Estimated by a model fitted to DFT

At the surrogate hybrid DFT (HSE06) level, a F-vacancy complex (VSi–FSi) in diamond cubic elemental silicon (remark: shallow levels aren't counted) shows a trap level E$_t$ − E$_v$ (+2/+1) of 0.16 eV.
At the surrogate hybrid DFT (HSE06) level, a Sn atom occupying a Hf lattice site neighboring a Be atom occupying a Hf lattice site (SnHf–BeHf) in monoclinic hafnium dioxide (remark: shallow levels aren't counted) shows a trap level E$_t$ − E$_v$ (-2/-4) of 4.74 eV.
At the estimated DFT (r2SCAN) level, F$_{i}$ migration in gallium(III) antimonide in F$\bar{4}$3m, No. 216 (zinc-blende, charge state -1) shows a migration barrier of 0.91 eV.
At the ML-estimated hybrid DFT (HSE06) level, a Fe atom occupying a Zr lattice site neighboring a C atom occupying an O lattice site (FeZr–CO) in monoclinic zirconium oxide (remark: shallow levels aren't counted) shows a trap level E$_t$ − E$_v$ (+1/0) of 3.38 eV.
According to ML-predicted hybrid DFT (HSE06), Ag on Si's site next to Ge on Si's site in α-quartz SiO2 in P3221 (remark: shallow levels aren't counted) has a trap level E$_t$ − E$_v$ (+1/0) of 0.63 eV.
At the ML-estimated hybrid DFT (HSE06) level, a Ti vacancy neighboring a Si atom occupying a Ti lattice site (VTi–SiTi) in rutile titania in P4$_2$/mnm, No. 136 (remark: shallow levels aren't counted) shows a trap level E$_t$ − E$_v$ (0/-4) of 1.06 eV.
According to ML-estimated hybrid DFT (HSE06), Cl on O's site next to Cl on O's site in wurtzite BeO in P63mc has a binding energy for Cl$_{O}$ (q = -1) + Cl$_{O}$ (q = -1) → (Cl$_{O}$-Cl$_{O}$) (q = -2) (positive if bound) of 0.84 eV.
At the ML-estimated DFT (r2SCAN) level, Re migration by the vacancy mechanism in TiSi2 in Fddd (C54, on Ti's site, paired with a vacancy of Ti) shows a migration barrier of 4.79 eV.
According to ML-predicted hybrid DFT (HSE06), P on Hf's site next to Sc on Hf's site in HfZrO4 in Pc (an ordered alloy) has a binding energy for P$_{Hf}$ (q = -3) + Sc$_{Hf}$ (q = -1) → (P$_{Hf}$-Sc$_{Hf}$) (q = -4) (positive if bound) of -0.18 eV.
At the ML-estimated hybrid DFT (HSE06) level, Bi$_{i}$ migration in germanium oxide in P3$_1$21, No. 152 (α-quartz, charge state +5) shows a migration barrier of 1.34 eV.
At the surrogate hybrid DFT (HSE06) level, Sr on Ga's site next to interstitial Li in zinc-blende GaAs in F-43m shows a binding energy for Fermi energy at mid-gap (positive if bound) of 0.49 eV.
According to surrogate hybrid DFT (HSE06), a Se atom occupying an O lattice site neighboring an As atom occupying an Al lattice site (SeO–AsAl) in α-aluminium oxide has a binding energy for As$_{Al}$ (q = +1) + Se$_{O}$ (q = 0) → (As$_{Al}$-Se$_{O}$) (q = +1) (positive if bound) of 0.89 eV.